Estimates for ideal, clean interfaces

According to ML-estimated r2SCAN+rVV10, Imm2 Cu2SnTe3(101) on P63/mmc Mo2GaC(0001) has a separation work of 2.8 J m⁻².